Rough figures, taken from calculations and perturbed at random

When a defect pair of Y replacing Hf and Si replacing Hf in monoclinic HfO2 is calculated with approximate HSE06 (remark: the host may rearrange around Y_Hf(+1)), the pairing energy for Fermi level at the host's own trapped hole's level (energy cost of separating the pair) is 0.86 eV.

When a defect pair of the N self-interstitial and Y replacing Al in 2H-AlN is calculated with approximate HSE06, the pairing energy for (Y_Al–N_i) (q = -3) from Y_Al (q = 0) + N_i (q = -3) (energy cost of separating the pair) is 0.72 eV.

When C on Si's site next to Sb on Si's site in diamond cubic Si (space group Fd-3m) is calculated with approximate HSE06, the pairing energy for (C_Si–Sb_Si) (q = 0) from C_Si (q = 0) + Sb_Si (q = +1) + e⁻ (energy cost of separating the pair) is 0.41 eV.

When a defect pair of a missing Ga atom and Cd replacing Ga in wurtzite GaN is calculated with approximate HSE06 (remark: Cd_Ga–v_Ga can rearrange into a lower defect), the pairing energy for (Cd_Ga–V_Ga) (q = -3) from Cd_Ga (q = -1) + V_Ga (q = -2) (energy cost of separating the pair) is -0.47 eV.